Estimated by a model fitted to DFT

## tetragonal Mo₃B₂(100)/cubic NaH(100) interface
estimated r²SCAN+rVV10 results
remark: this method failed a lab check: work of separation
work of separation: 1.44 J/m²

## tetragonal ZrSiS(001)/tetragonal Nb₅Si₃(100) interface
estimated r²SCAN+rVV10 results
work of separation: 2.16 J/m²

## tetragonal PbTiO₃(100)/trigonal SrZn₂P₂(101̄1) interface
estimated r²SCAN+rVV10 results
work of separation: 1.2 J/m²

## hexagonal PdTe(101̄0)/cubic Co₂MnGe(110) interface
estimated r²SCAN+rVV10 results
work of separation: 2.15 J/m²

## I41/amd NbBO4(110) on Pnma GeS(100)
estimated r²SCAN+rVV10 results
work of separation: 0.25 J/m²

## cubic SrCl₂(111)/trigonal SrMg₂Sb₂(0001) interface
estimated r²SCAN+rVV10 results
work of separation: 0.58 J/m²

## tetragonal Sn(110)/cubic SrTl(110) interface
estimated r²SCAN+rVV10 results
work of separation: 1.48 J/m²

## Pnma Cr3C2(001) on Pm-3m BaMoO3(100)
estimated r²SCAN+rVV10 results
work of separation: 3.9 J/m²

## P6/mmm YSi2(10-11) on Pm-3m TaIr3(110)
estimated r²SCAN+rVV10 results
work of separation: 4.33 J/m²

## Pd(001) on YAlO3(100) (orthorhombic perovskite structure)
estimated r²SCAN+rVV10 results
remark: this method failed a lab check: a work of adhesion's change between two substrates
work of separation: 1.46 J/m²

## Pm-3m Ti3AlN(110) on Pm-3m BaZrO3(110)
estimated r²SCAN+rVV10 results
remark: this method failed a lab check: work of separation
work of separation: 2.41 J/m²

## orthorhombic CrB(111)/tetragonal TaP(001) interface
estimated r²SCAN+rVV10 results
work of separation: 5.22 J/m²

## cubic Pd(111)/rhombohedral BaSiF₆(112̄0) interface
estimated r²SCAN+rVV10 results
remark: this method failed a lab check: work of separation
work of separation: 0.42 J/m²

## trigonal PtSe₂(0001)/hexagonal In₂Se₃(101̄0) interface
estimated r²SCAN+rVV10 results
remark: this method failed a lab check: work of separation
work of separation: 0.26 J/m²

## I4/mmm NbGa3(101) on Cmc21 Si2N2O(100)
estimated r²SCAN+rVV10 results
remark: this method failed a lab check: work of separation
work of separation: 2.55 J/m²

## cubic Li(100)/tetragonal Ta₂Ni(110) interface
estimated r²SCAN+rVV10 results
work of separation: 2.46 J/m²

## cubic Pd(111)/orthorhombic BiCuS₂(001) interface
estimated r²SCAN+rVV10 results
remark: this method failed a lab check: work of separation
work of separation: 1.67 J/m²

## trigonal Nd₂O₃(0001)/tetragonal TeO₂(110) interface
estimated r²SCAN+rVV10 results
work of separation: 0.99 J/m²

## tetragonal MgF₂(100)/orthorhombic Zn₂PN₃(100) interface
estimated r²SCAN+rVV10 results
work of separation: 0.37 J/m²

## Si-ended W₅Si₃(110)–La(001) interface
estimated r²SCAN+rVV10 results
remark: this method has passed no lab check, and failed one on pairs that react
work of separation: 2.71 J/m²

## LaInO₃(001)–Pd(111) interface
estimated r²SCAN+rVV10 results
remark: this method failed a lab check: a work of adhesion's change between two substrates
work of separation: 1.68 J/m²

## R-3m PtCoO2(01-12) on P-3m1 SiTe2(0001)
estimated r²SCAN+rVV10 results
work of separation: 0.87 J/m²

## cubic AcH₂(111)/cubic Sc₃InN(111) interface
estimated r²SCAN+rVV10 results
work of separation: 1.69 J/m²

## tetragonal K₂PtCl₄(100)/cubic CdS(111)A interface
estimated r²SCAN+rVV10 results
work of separation: 0.3 J/m²

## hexagonal Zr₅Al₃C(101̄0)/rhombohedral KErS₂(101̄4) interface
estimated r²SCAN+rVV10 results
remark: this method failed a lab check: work of separation
work of separation: 1.06 J/m²

## cubic LuMg(110)/cubic TlCl(100) interface
estimated r²SCAN+rVV10 results
remark: this method failed a lab check: work of separation
work of separation: 0.55 J/m²

## hexagonal Mg(0001)/rhombohedral RbDyO₂(101̄4) interface
estimated r²SCAN+rVV10 results
remark: this method failed a lab check: work of separation
work of separation: 0.67 J/m²

## cubic TbZn(100)/cubic Ti₃AlC(111) interface
estimated r²SCAN+rVV10 results
work of separation: 3.32 J/m²

## Ti(0001) on ZnF2(110) (rutile structure)
estimated r²SCAN+rVV10 results
remark: this method failed a lab check: a work of adhesion's change between two substrates
work of separation: 2.33 J/m²

## RhSi(001)–Pb(111) interface
estimated r²SCAN+rVV10 results
remark: this method has passed no lab check, and failed one on pairs that react
work of separation: 1.45 J/m²

## Fm-3m Al(110) on Fm-3m K2PdCl6(110)
estimated r²SCAN+rVV10 results
remark: this method failed a lab check: work of separation
work of separation: 1.4 J/m²

## rhombohedral RbSmS₂(101̄4)/cubic SnF₃(100) interface
estimated r²SCAN+rVV10 results
work of separation: 0.66 J/m²